- ScGa2O2 (P2_1/c): ML-r²SCAN rigidity modulus 41.7 GPa